At the ML-r²SCANh level, Ti4Cd2Te5O5 (Pnma) shows a high-frequency dielectric constant of 10.